Estimated by a model fitted to DFT

When a film of Sc3InN(110) on DyNiSb(110) is calculated with estimated r2SCAN+rVV10 (remark: this method failed a lab check: work of separation), the work of separation (WoS) is 2.35 J m-2.